Approximate values from a learned model for known or invented materials (not first-principles results):

formula	space group	system	method	remark	result
mercury dibromide	I4/mmm, #139	-	ML-r2SCAN+D4	-	static relative permittivity 14
ZrGe2/AlGaN2(0001) Schottky contact	-	-	ML-r2SCAN with HSE06 band edges	this method failed a lab check	n-type SBH 1.5 eV
Al1 H2 Mo6 N6	Pmn21, #31	neutral N-site vacancy, N-rich	ML-DFT-r2SCAN	-	E_form 1.8 eV
NaMgF3(010)/CaSb2O6(10-12) junction	-	-	ML-r2SCAN+rVV10	this method failed a lab check	W_sep 1.1 J m-2
P21/c La2SiO5(100) on F-43m AlP(110)	-	-	ML-r2SCAN+rVV10	this method failed a lab check	W_sep 1.2 J m-2
Fe1 O12 Pt3 Sn4	Pc, #7	-	ML-DFT-r2SCAN	-	shear modulus 72 GPa
Os(0001) bonded to SrF2(111) (fluorite type)	-	-	ML-r2SCAN+rVV10	this method failed a lab check	W_sep 0.6 J m-2
F6 Mn1 Na2 Ni1	Pna21, #33	-	ML-r2SCAN+U, with HSE06's ε∞	-	static relative permittivity 7
In7GaO12	C2/c	interstitial H	ML-DD-RSH-CAM	further charges may be stable	(+1/0) charge transition level above the VBM 3.7 eV
junction between Ba0.5Pb0.5Ti0.75Ge0.25O3 and PbZrxTi1−xO3 (x = 0.75), pseudomorphic on KNbO3(001)	-	-	an ML model of a dielectric-dependent hybrid+SOC	this method failed a lab check	barrier height for holes going from Ba0.5Pb0.5Ti0.75Ge0.25O3 to PbZr0.75Ti0.25O3 -0.3 eV
N1 Pd1 Ru1 Sr2	P21, #4	-	ML-DFT-HSE06	-	estimated E_g 0.0 eV
amorphous Te85Ta15 oxide	-	-	ML-r2SCAN+rVV10	a learned potential made the glass	formation energy -1.4 eV atom⁻¹